Values estimated by a neural network for real and hypothetical materials (not first-principles results).

orthorhombic Mn3Al9Ga3Cu in Pnma, orthorhombic by ML-r2SCAN meta-GGA → estimated electronic band gap 0.00 eV
orthorhombic Ta3BN2 in Immm, orthorhombic by ML-r2SCAN meta-GGA → Drude plasma frequency 6.48 eV
tetragonal Hf4V2IrPd in P4/mmm, tetragonal by ML-r2SCAN meta-GGA → compression modulus 150 GPa
tetragonal HfTi5Sb2 in P-4m2, tetragonal by ML-r2SCAN meta-GGA → Drude plasma frequency 2.44 eV